Formula & Space group & Method & Re(ε) at 633 nm \\
\hline
rhombohedral Mn$_3$CrNb$_2$ & R-3m, no. 166 & ML-DFT-r2SCAN & 4 \\
tetragonal Au$_4$TiHf & P4/mmm, no. 123 & ML-DFT-r2SCAN & 8 \\
orthorhombic Os$_2$Ni$_3$ & Cmcm, no. 63 & ML-DFT-r2SCAN & -14 \\
cubic O$_{11}$W$_5$ & Pm-3m, no. 221 & ML-DFT-r2SCAN & -3 \\
hexagonal InZnSc & P-62m, no. 189 & ML-DFT-r2SCAN & 0 \\
tetragonal GaCr$_5$Zr$_2$B$_2$ & P4/mbm, no. 127 & ML-DFT-r2SCAN & 8 \\
orthorhombic GaNi$_2$Hf & Amm2, no. 38 & ML-DFT-r2SCAN & 2 \\
orthorhombic GaRuMg & Cmcm, no. 63 & ML-DFT-r2SCAN & 2 \\